Approximate values: calculated results with some random noise added.

Here the relative energy of an interstitial in bulk silicon (main interface site as zero) for Cl_i at the Ge/Si(001) heterointerface (1.69×10¹⁴ cm⁻²) (remark: another sort of site lies lower) is given by approximate HSE06 hybrid DFT as 0.0 eV.
Using approximate r2SCAN meta-GGA, we find that the E(Si site, interior of Si) − E(main interface site) for Se substituting for Ge or Si at the Si<sub>0.75</sub>Ge<sub>0.25</sub>/Si(001) heterointerface (1.69×10¹⁴ cm⁻²) (remark: the alloy is an ordered stand-in) is 0.03 eV.
What does approximate HSE06 hybrid DFT give for the relative energy when substituting for Ge in the first Ge atomic layer (main interface site = 0) of Cl_i at the Ge/Si(001) heterointerface (1.69×10¹⁴ cm⁻²) (remark: another sort of site lies lower)? -0.4 eV.
As for Zn in place of Al or Ga at the interface of Al0.25Ga0.75As on GaAs(001) (1.56×10¹⁴ per cm²), the energy at the Al site in the second atomic layer of Al<sub>0.25</sub>Ga<sub>0.75</sub>As relative to the main interface site with approximate r2SCAN meta-GGA comes out at about -0.01 eV.
Going by approximate HSE06 hybrid DFT, the relative energy when substituting for Si in the first Si atomic layer (main interface site = 0) for N in place of Ge or Si at the interface of Si0.5Ge0.5 on Si(001) (1.69×10¹⁴ per cm²) (remark: another sort of site lies lower; the alloy is an ordered stand-in) should be about 0.03 eV.
Within the approximate HSE06 hybrid DFT approximation, the E(Si site, interior of Si) − E(main interface site) for As in place of Si at the interface of GaP on Si(001) (1.69×10¹⁴ per cm²) takes the value about 0.12 eV.
[approximate r2SCAN meta-GGA] The substitutional impurity energy on the silicon site in the bulk region of Si<sub>0.75</sub>Ge<sub>0.25</sub>, referenced to the principal interface site for As substituting for Ge or Si at the Si<sub>0.75</sub>Ge<sub>0.25</sub>/Si(110) heterointerface (1.19×10¹⁴ cm⁻²) (remark: the alloy is an ordered stand-in) is 0.06 eV.
Using approximate HSE06 hybrid DFT, we find that the energy at the Ga site in the second atomic layer of GaAs relative to the main interface site for Ge in place of Al or Ga at the interface of Al0.5Ga0.5As on GaAs(001) (1.56×10¹⁴ per cm²) is about 0.1 eV.
